Calculated results with some random noise added

Interstitial N diffusion in 4H-carborundum (charge state 0, unpaired electrons: 1) was studied in approximate r2SCAN, where its migration barrier within the (0 0 1) plane equals 1.78 eV.